Estimated by a model fitted to DFT

h-boron nitride in P6₃/mmc, No. 194, pair made of a Ti-for-B substitution and a Lu-for-B substitution | estimated HSE06 hybrid DFT (remark: shallow levels aren't counted) | charge-state transition level (1+/0) referenced to the VBM: 2.97 eV
gallium arsenide, pair made of a C interstitial and a Zn-for-Ga substitution | ML-estimated HSE06 hybrid DFT | pairing energy (positive means attraction) for Zn_Ga[1-] + Cᵢ[0] -> (Zn_Ga-Cᵢ)[1-]: 0.28 eV
monoclinic zirconia in P2₁/c, No. 14, pair made of a Se-for-O substitution and a Li-for-Zr substitution | estimated HSE06 hybrid DFT | pairing energy (positive means attraction) for neutral pair from neutral constituents: 3.65 eV
zinc-blende ZnSe in F-43m, Sr on Zn's site next to Te on Se's site | ML-HSE06 hybrid DFT (remark: shallow levels aren't counted) | charge-state transition level (2+/0) referenced to the VBM: 0.14 eV
β-Si3N4 in P63/m, Li on Si's site next to interstitial Na | ML-HSE06 hybrid DFT | pairing energy (positive means attraction) for EF at the VBM: 0.63 eV
hafnon (hafnium silicate), pair made of a Sn-for-Hf substitution and a F-for-O substitution | ML-HSE06 hybrid DFT | pairing energy (positive means attraction) for EF at midgap: 0.14 eV
germanium, pair made of a Te substitutional and a P substitutional | surrogate HSE06 hybrid DFT (remark: shallow levels aren't counted) | charge-state transition level (2+/1+) referenced to the VBM: 0.15 eV
zinc-blende SiGe, pair made of the Si vacancy and a C-for-Ge substitution, ordered alloy | ML-HSE06 hybrid DFT | pairing energy (positive means attraction) for C_Ge[0] + V_Si[1+] -> (C_Ge-V_Si)[1+]: 0.19 eV
zinc-blende ZnS in F4̄3m, No. 216, pair made of a H interstitial and a Be interstitial | ML-HSE06 hybrid DFT | pairing energy (positive means attraction) for neutral pair from neutral constituents: 2.08 eV
gallium nitride, pair made of a H interstitial and a Hf-for-Ga substitution | ML-predicted HSE06 hybrid DFT | pairing energy (positive means attraction) for EF at the VBM: -0.27 eV
sapphire (alumina), pair made of the O vacancy and a Sn-for-Al substitution | ML-HSE06 hybrid DFT (remark: shallow levels aren't counted) | charge-state transition level (0/1-) referenced to the VBM: 6.2 eV
alpha-SnO in P4/nmm, Si on Sn's site next to interstitial Co | ML-HSE06 hybrid DFT | pairing energy (positive means attraction) for EF at midgap: 0.38 eV